Predictions of a model fitted to DFT for known or invented materials (not first-principles results).

CsSc2SbO6 (space group R-3) / ML-r2SCAN meta-GGA / electronic permittivity: 3.1
Zn₃BeS₄ (space group Pmn2₁) / ML-HSE06 hybrid DFT / electronic permittivity: 5.1
AgSbOSe (space group P4/nmm) / ML-r2SCAN meta-GGA / electronic permittivity by r2SCAN: 14
Ga₅AgS₈ (space group P4̄2m) / ML-HSE06 hybrid DFT / electronic permittivity: 5.4